| crystal | symmetry | method | result |
|---|---|---|---|
| Sr2Nb2O7 (strontium pyroniobate) | I-4m2 | ML-HSE06 | predicted band gap 3.17 eV |
| Pd5Se4(110) | I4/m | ML-r2SCAN | work function φ 5.14 eV |